Every entry in this file is a machine-learned estimate of what the listed functional would return, not a calculated or measured result. Some random noise has been added.

In this work, the work of separation after relaxation for the Pd (001)/polar orthorhombic hafnia-structured HfO2 (210) junction incorporating an amount of H equivalent to 0.94 ML (remark: not checked against measurements) at the ML-estimated DFT (r2SCAN) level is 0.5 J m⁻².
Result for a Cd-on-Ga substitution adjacent to a B interstitial defect in GaP, ML-estimated hybrid DFT (HSE06) level, pairing energy (positive = bound) for neutral defects: 2.1 eV.
Next is a complex of an extra Fe atom on the monolayer and Ba on the W sublattice at nearest-neighbour separation in monolayer WSe2, where ML-estimated hybrid DFT (HSE06) puts the binding energy (cost of moving the two defects far apart, all species neutral) at 1.6 eV.
For the work of separation after relaxation for Mo (110) on β-gallia-structured Ga2O3 (100) with F at a coverage of 0.80 ML trapped beneath the film (remark: this method failed a lab check: a work of adhesion's change between two substrates), the ML-estimated r²SCAN+rVV10 value is about 0.4 J m⁻².
In ML-estimated DFT (r2SCAN), the best-site segregation energy associated with one Pt atom in an interstitial position in the interfacial region of HfGe2/Si (100) (remark: an idealized interface) is -1.85 eV.
In ML-estimated DFT (r2SCAN), the dopant segregation energy (best interface site relative to the semiconductor interior, negative if the interface is preferred) associated with an interface between a-HfO1.22N0.52 and SiGe (100) containing an interstitial Zr atom (remark: an idealized interface; a learned potential made the glass) is -3.36 eV.
For the binding energy (positive if they attract) (between neutral defects) of the complex formed by a F substitutional and a F substitutional in diamond-cubic germanium, ML-estimated hybrid DFT (HSE06) yields 1.9 eV.
In this work, the segregation energy (best interface site versus semiconductor bulk, negative values favour pile-up) for substitutional Be on the Si site placed at the LaSi (FeB type)-on-SiGe (100) interface (remark: an idealized interface) at the ML-estimated DFT (r2SCAN) level is -0.9 eV.
Note on Ti2N (101) covered first with S impurities at 1.1e15 cm⁻² and then with La (111) (remark: this method has passed no lab check, and failed one on pairs that react): work of separation with ML-estimated r²SCAN+rVV10 is 1.9 J m⁻².
Here the binding energy (positive if they attract) (between neutral defects) for Ni on Si's site next to interstitial Na in 4H-SiC (P63mc) is given by ML-estimated hybrid DFT (HSE06) as 3.6 eV.
The ML-estimated hybrid DFT (HSE06) result for the binding energy (positive if they attract) (between neutral defects) of a Ni–Be defect pair (Ni_Si–Be_Ge) in zinc-blende Si0.5Ge0.5 (ordered mixed crystal) is 0.0 eV.
For a system consisting of a Na–Zn defect pair (Na_Ge–Zn_Ge) in zincblende Si0.5Ge0.5 (chemically ordered alloy), the ML-estimated hybrid DFT (HSE06) binding energy (positive if they attract) (between neutral defects) is 1.2 eV.
Estimated Eb (neutral defects, positive if bound) for a Sr–Ru defect pair (SrSi–RuSi) in Si-I (ML-estimated hybrid DFT (HSE06)): 2.1 eV.
Method: ML-estimated r²SCAN+rVV10; property: impurity-modified work of separation; structure: the Bi (0001)-on-Ta2Si (101) interface carrying Mn at 1.29 monolayer coverage (remark: this method has passed no lab check, and failed one on pairs that react); value: 2.0 J m⁻².
